{"formula": "glassy Ge32Nb24Sb15Se29", "xc": "ML-r2SCAN with HSE06's shift", "remark": "a learned potential made the glass; this method failed a lab check", "predicted Tauc optical gap [eV]": 1.27}
{"formula": "LaInO3(001)/Pt(001) interface", "xc": "ML-r2SCAN+rVV10 with HSE06 band edges", "n-type SBH [eV]": 2.11}